Learned estimates of DFT results for known or invented materials (not simulated directly).

formula  symmetry  system  theory  remark  result
(010) Ti6NiSn surface  Pmm2  -  ML-RPBE  -  ΔE_ads(CO) at the RPBE level -2.85 eV
Zr3In on amorphous ZrO2 with 7 O/nm² between them  -  -  ML-r²SCAN  a learned potential made the glass  unrelaxed work of separation 3.43 J m⁻²
CaSc5Tc6  P4/mmm  -  ML-r²SCAN  -  bulk modulus 103 GPa
HgCoTe2  P-4m2  -  ML-r2SCAN+rVV10  -  direction-averaged coefficient of linear thermal expansion (CLTE) at 300 K 6.5 ×10⁻⁶ K⁻¹
(001) LaZrGe2 surface  P21/m  -  an ML model of the study of adsorption in HSE06+D4 (starting from r2SCAN's structures)  -  CO adsorption energy (HSE06+D4) -1.50 eV
ZrAsS glass (atomic ratio Zr:As:S = 9:16:75)  -  -  ML-r2SCAN+rVV10  a learned potential made the glass  density 2.80 g/cm³
Cs2BrF  P4/nmm  -  ML-r2SCAN+rVV10  -  valence-band hole effective mass 4.4 m_0
glassy FeTaMgZn (atomic ratio Fe:Ta:Mg:Zn = 63:17:14:6)  -  -  ML-r²SCAN  a learned potential made the glass  density 8.66 g/cm³
Mg3BeGa2B6Se16  I-4  -  ML-HSE  -  optical dielectric constant 6.15
LaPt2O4  I41/a  -  ML-r²SCAN  -  Drude plasma frequency calculated with r2SCAN 2.54 eV
In0.375Ga0.625As0.125Sb0.875/In0.9375Al0.0625As0.5Sb0.5 interface, pseudomorphic on GaSb(001)  -  -  ML-HSE06+SOC  this method failed a lab check  conduction band lineup (In0.9375Al0.0625As0.5Sb0.5 measured from In0.375Ga0.625As0.125Sb0.875) -0.29 eV
(201) CaMg2F6 surface  P42/mnm  -  ML-r²SCAN  -  ionisation energy 8.61 eV
Mg20Si17.2Te2.8O60 glass  -  -  ML-r2SCAN+rVV10  a learned potential made the glass  density 3.09 g/cm³
Sr2Ir2ZnGa  Ibam  -  ML-r²SCAN  -  E_f -0.44 eV atom⁻¹
NaTaO3/LaAl0.5In0.5O3 interface, pseudomorphic on AgNbO3(001)  -  -  an ML model of a dielectric-dependent hybrid+SOC  this method failed a lab check  conduction band lineup (LaAl0.5In0.5O3 measured from NaTaO3) 2.21 eV
GaAs/Hg0.1875Zn0.8125S interface, pseudomorphic on In0.32Ga0.68As(110)  -  -  ML-HSE06+SOC  this method failed a lab check  conduction band lineup (Hg0.1875Zn0.8125S measured from GaAs) -0.12 eV
Cu2InAlTe4  I-42m  Mg at the In position, at the allowed chemical potentials that minimize its formation energy  ML-r2SCAN+rVV10 with HSE06 band edges  further charges may be stable  defect formation energy E^f for a mid-gap Fermi level 0.03 eV
(110) Re2Rh surface  I4/mmm  -  ML-GGA-PBEsol  -  vacuum work function 4.94 eV
Cr(110) bonded to TeO2(101)  -  -  ML-r2SCAN+rVV10  this method failed a lab check  interfacial work of separation 3.04 J m⁻²
InTe  Fm-3m  In and Te on each other's sites, charge: 0  ML-r2SCAN+rVV10  -  close anti-site pair energy 1.37 eV
LaY2Sc12N15  P63mc  neutral N vacancy, under nitrogen-rich conditions  ML-r²SCAN  -  formation energy 2.33 eV
BaTiO3/Ba0.5Ca0.5HfO3 interface, pseudomorphic on SrZrO3(001)  -  -  an ML model of a dielectric-dependent hybrid+SOC  this method failed a lab check  conduction band lineup (Ba0.5Ca0.5HfO3 measured from BaTiO3) 2.15 eV
Cr3Si/Cd2SeTe(001) Schottky contact  -  -  ML-r²SCAN  -  interfacial energy 1.92 J m⁻²
Cd3O(OH)4  P-3m1  -  ML-r²SCAN  -  electron effective mass 0.30 m_0
Tl2YScSe4  P2/m  -  ML-r2SCAN+rVV10  -  electron effective mass 0.90 m_0
silver gallate (AgGaO2)  P21/c  -  ML-r²SCAN  -  r2SCAN electronic dielectric constant 4.75
CaCu5-type ThCo5  -  Co_Th–Th_Co double antisite, charge: 0  ML-r²SCAN  -  close anti-site pair energy 3.12 eV
ScSn2 on Ge(111)  -  -  ML-r²SCAN  -  interfacial energy 0.23 J m⁻²
Hf21.9Sr11B4.9O62.2 glass  -  -  ML-r2SCAN+rVV10  a learned potential made the glass  density 7.09 g/cm³
NaAgZnSiS4  Pc  -  ML-r2SCAN+rVV10  -  valence-band hole effective mass 1.82 m_0
Nb(100) (Im-3m)/MoTe2(0001) (P63/mmc) stack  -  -  ML-r2SCAN+rVV10 with HSE06 band edges  this method failed a lab check  n-SBH 0.44 eV
titania (TiO2)  P42/mnm  vanadium at the Ti position  ML-r2SCAN with HSE06 band edges  further charges may be stable  (+/0) level relative to the valence band maximum 1.79 eV